Estimates, from a fitted model

For each compound: ML-estimated shear modulus [GPa]; ML-estimated modulus of elasticity [GPa]; ML-estimated ΔH_f [eV/atom]
Mn0.98Mg0.01Ca0.004Ba0.006CO3 | 47.4 115 -1.87
Sm$_{2}$BaAl$_{2}$O$_{7}$ | 99 239 -3.63
HfN0.9021I0.0279 | 149 365 -1.88
C0.96Si0.04 | 385 846 0.01
Dy2Sn3Cu9N7 | 45.1 115 -0.27
PmCr$_{3}$Fe$_{3}$Ni$_{3}$ | 52 140 -0.09
NbVS | 84 218 -0.84
Fd-3m ZrTa$_{2}$ | 34.5 91 -0.05